Properties predicted by machine learning (not first-principles results).

gold in aluminum at 550 K by ML-r2SCAN → free energy of grain boundary segregation -0.45 eV
arsenic in aluminum at 650 K by ML-r2SCAN → free energy of grain boundary segregation -0.47 eV
manganese in aluminum at 500 K by ML-r2SCAN → free energy of grain boundary segregation -0.10 eV
Br in Ru at 450 K by ML-r2SCAN → free energy of grain boundary segregation -1.62 eV
Nb in Ni at 700 K by ML-r2SCAN → free energy of grain boundary segregation -0.61 eV
Te in Cu at 900 K by ML-r2SCAN → free energy of grain boundary segregation -0.91 eV
thallium in aluminum at 800 K by ML-r2SCAN → free energy of grain boundary segregation -0.74 eV
barium in gold at 750 K by ML-r2SCAN → free energy of grain boundary segregation -1.60 eV